Predictions of a model fitted to DFT for materials that may not exist (not simulated directly):

ML-r²SCAN run on Ba4RuH10 (Cmmm) finished: static dielectric constant = 12.8